Estimated by a model fitted to DFT

formula	space group	system	functional	remark	result
HfO2	P21/c	mobile interstitial Ru in charge state +4, monoclinic	ML-predicted r2SCAN	-	migration enthalpy 3.18 eV
4H-SiC	-	nearest-neighbour pair of the Ga_Si substitutional defect and the K interstitial	estimated HSE06	-	binding energy at E_F = the valence band's top 0.45 eV
ZrO2	P21/c	As migration by the interstitial mechanism, monoclinic, charge +3	ML-r2SCAN	-	migration energy 3.05 eV
c-Si	-	Fe_i interstitial beside a Co interstitial	estimated HSE06	shallow levels aren't counted	(+1/0) level measured from the valence band maximum 1.02 eV
sapphire (Al2O3)	-	S on O's site next to S on O's site	ML-HSE06	-	binding energy for S_O(0) + S_O(0) → S_O–S_O(0) 0.23 eV